Task: estimate the ML-HSE06 + SOC result for the In0.375Ga0.625As0.5625Sb0.4375–GaSb0.875As0.125 heterointerface, strained to AlAs0.6875Sb0.3125 (001) (remark: this method failed a lab check).
Answer: valence-band edge of In0.375Ga0.625As0.5625Sb0.4375 above that of GaAs0.125Sb0.875 -0.3 eV

Q: What does ML-r²SCAN give for Hf3Ru on amorphous HfSiO4 (remark: a learned potential made the glass)?
A: The unrelaxed W_sep is 2.8 J m-2.

Task: estimate the ML-r²SCAN result for La3BiS6 (Cmc21).
Answer: modulus of elasticity in shear 20 GPa

Task: estimate the ML-r²SCAN result for Ba2Ni3PtSi4 (P-4m2).
Answer: E_form -0.5 eV per atom

Q: What does ML-r²SCAN give for a (111) slab of DyAl2C2 (P4/mbm)?
A: The surface energy γ is 1.6 J m-2.

Q: What does ML-r2SCAN with HSE06's shift give for melt-quenched amorphous GeO2-SiO2-Nb2O5 (molar ratio 61.6:30.3:8.1) (remark: a learned potential made the glass; this method failed a lab check)?
A: The estimated optical band gap E_g from the Tauc plot is 5.1 eV.

Task: estimate the ML-r²SCAN result for the dilute limit of S doping in hafnium (P63/mmc).
Answer: solution energy relative to the elemental solute -0.5 eV

Q: What does ML-r2SCAN, quasi-harmonic to first order give for AlZn3Pt2 (P-42m)?
A: The average linear CTE at room temperature (r2SCAN) is 13 ppm/°C.

Q: What does ML-HSE give for LiSrPO4 (I-4)?
A: The estimated electronic band gap is 7.3 eV.

Q: What does ML-r2SCAN+rVV10 give for a Pnma palladium monogermanide (111)/P-3m1 SrMg2Bi2(0001) stack (remark: this method failed a lab check)?
A: The work per unit area to separate the interface into two free surfaces is 1.4 J m-2.

Task: estimate the ML-r²SCAN result for BaYAu2Ge2 (P-3m1).
Answer: modulus of elasticity in shear 37 GPa

Q: What does ML-r2SCAN+rVV10 give for a P63/mmc molybdenum diselenide (0001)/P-43n silver phosphate (110) stack (remark: this method failed a lab check)?
A: The work per unit area to separate the interface into two free surfaces is 0.5 J m-2.

Q: What does ML-r2SCAN+rVV10 give for a (001) slab of tellurium disulfide (Pbca)?
A: The valence band maximum below the vacuum level is 5.5 eV.

Q: What does ML-HSE give for a (10-12) slab of Nd2TeS2 (P-3m1) (from the bulk band edges) (remark: 4f levels left out)?
A: The valence band maximum below the vacuum level is 5.5 eV.

Q: What does ML-r²SCAN give for HfRu3H (P4/mmm)?
A: The modulus of elasticity in shear is 125 GPa.

Q: What does ML-r2SCAN+rVV10 give for monolayer BiOBr on TiTe2?
A: The unrelaxed work of adhesion is 0.2 J m-2.

Q: What does ML-RPBE give for the (21-31) surface of Re7TaB16 (P-6m2)?
A: The RPBE adsorption energy of C is 1.5 eV.

Task: estimate the ML-r2SCAN+rVV10 with HSE06 band edges result for palladium(001) on K-terminated potassium magnesium fluoride (001) (cubic perovskite structure).
Answer: n-type Schottky barrier 5.7 eV

Task: estimate the ML-r2SCAN+rVV10 result for NbPO4F2 (P21/c).
Answer: estimated electronic band gap 3.6 eV

Task: estimate the ML-r2SCAN+rVV10 result for Rb2UO2(BrO3)4 (P21/c).
Answer: E_form -0.9 eV per atom

Task: estimate the ML-HSE result for KAuZrSe3 (P21/m).
Answer: estimated electronic band gap 0.8 eV

Task: estimate the ML model of a dielectric-dependent hybrid + SOC result for the Ag0.5K0.5NbO3–LaY0.5Al0.5O3 heterointerface, strained to La0.5Y0.5Sc0.5Lu0.5O3 (001) (remark: this method failed a lab check).
Answer: valence-band edge of K0.5Ag0.5NbO3 above that of LaAl0.5Y0.5O3 0.5 eV

Task: estimate the ML-r²SCAN result for F-terminated diamond(111) with a trimolybdenum silicide overlayer.
Answer: interface energy -3.0 J m-2

Task: estimate the ML-r²SCAN result for the (112) surface of CuGaTe2 (P-4m2).
Answer: valence band maximum below the vacuum level 4.8 eV